- melt-quenched amorphous Bi₀.₅₇Ta₀.₄₃O₁.₉₃: ML-r²SCAN+rVV10 (remark: a learned potential made the glass) Young's modulus 63 GPa
- melt-quenched amorphous Na₀.₄₃La₀.₃₆Ti₀.₂₁O₁.₁₇₅: ML-r²SCAN+rVV10 (remark: a learned potential made the glass) Young's modulus 62 GPa
- Ba4CuVSi2O12 (C2/m): ML-r2SCAN estimated band gap 1.07 eV
- Co₂Mg₄Sc₅ (013) surface (Immm): ML-RPBE adsorption energy of C by RPBE 1.28 eV
- ZnSiO₃ (110) [C2/c] grown on In₂Ge₂O₇ (010) [C2/m], fit 2: ML-r²SCAN+rVV10 (remark: this method failed a lab check) work of separation 1.26 J/m²
- Sn₅GaZnLa₅ (C2/m): ML-r2SCAN formation energy -0.81 eV per atom
- ScNa₂Si₄O₁₀F (Amm2): ML-r2SCAN (remark: without LO-TO splitting) highest zone-center phonon frequency 1166 cm⁻¹
- Ag2CdGeSe2S2 (C2), interstitial F: an ML model of the study of a defect (r²SCAN, against HSE06's band edges) (remark: further charges may be stable) defect's formation energy in mid-gap, under the growth that favours it 0.93 eV
- KTl12CuSi4Se15 (P2221): ML-r2SCAN electronic permittivity by r2SCAN 8.3
- Pt₂MoGe₃ (011) surface (Pmc2₁): ML-r2SCAN work function 4.70 eV
- InCoAl₂C (P4/mmm): ML-r2SCAN shear modulus 76 GPa
- Ni₉MgO₁₀ (10-14) surface (R-3c), from the bulk band edges: ML-r²SCAN+U ionization potential 5.15 eV
- CuAc₂SbTe₅ (Pnma): ML-r2SCAN mean electron effective mass 0.43 electron masses
- RbNdS₂ (0001) [R-3m] grown on BN (0001) [P6₃/mmc]: ML-r²SCAN+rVV10 (remark: this method failed a lab check) work of separation 0.16 J/m²
- K₀.₅Ag₀.₅Ta₀.₅Nb₀.₅O₃/K₀.₅Ag₀.₅TaO₃ heterojunction on a (001) SrZrO₃ substrate: an ML model of a dielectric-dependent hybrid+SOC (remark: this method failed a lab check) hole barrier from the first layer into the second 0.13 eV
- MoB6O12 (R-3), temperature: 300: ML-r2SCAN mean lattice thermal conductivity with one isotope of each element at 300 K by the Boltzmann equation in r2SCAN 1.94 W/(m K)
- AlAuF₆ (P-1): ML-r²SCAN and HSE06 static dielectric constant 4.83
- Ag2CdGeS4 (Pmn21), Ca on Ag's site: ML-r²SCAN with HSE06 band edges (remark: further charges may be stable) transition level above valence band (+1/0) 1.72 eV
- TaGaO₄ (P2/c), Mg_Ga defect: ML-r²SCAN with HSE06 band edges (remark: further charges may be stable) transition level above valence band (0/-1) 0.95 eV
- Pb₂Pt₂PdBi₃Y (C2/c): ML-HSE06 estimated band gap 0.00 eV
- In7S10 (R32), (10-14) surface: ML-r²SCAN+rVV10 surface energy 0.52 J/m²
- AgPtSm₂ (331) surface (Fm-3m): ML-r2SCAN work function 3.06 eV
- ZrMnCrAg3O10 (Fdd2): ML-r2SCAN static dielectric constant 16.8
- melt-quenched amorphous Sr₀.₄₈Sc₀.₂₉Si₀.₁₃P₀.₁OxNy (N/(N+O) = 0.31): ML-r²SCAN+rVV10 (remark: a learned potential made the glass) density 3.99 g/cm³
- Mo₂PC (Cmcm): ML-r2SCAN plasma frequency 4.31 eV
- In0.1875Al0.8125As/Hg0.375Mg0.625S0.9375Se0.0625 on GaAs(001): ML-HSE06+SOC (remark: this method failed a lab check) hole barrier from the first layer into the second 1.19 eV
- Ti₁₂O₂₅ (C2/m): ML-r²SCAN+U (remark: without LO-TO splitting) highest zone-center phonon frequency 954 cm⁻¹
- WNbTa₂B₄ (Amm2): ML-r2SCAN plasma frequency 5.36 eV
- CaTiO₃ (001) with a Ni (001) overlayer: ML-r²SCAN+rVV10 with HSE06 band edges electron barrier 0.29 eV
- a-SiO₂/a-HfO₂ interface with V–Zr oxide interlayer (cation ratio 75:25): ML-r2SCAN (remark: a learned potential made the glass; this method failed a lab check; the HfO2 is largely crystalline) threshold shift -0.192 V
- VFeZnO₄ (C2/m), Al_V defect: ML-r²SCAN with HSE06 band edges (remark: further charges may be stable) transition level above valence band (0/-1) 1.14 eV
- Hf (10-10) [P6₃/mmc] grown on Pt₂Si (101) [I4/mmm]: ML-r²SCAN+rVV10 (remark: this method failed a lab check) work of separation 4.23 J/m²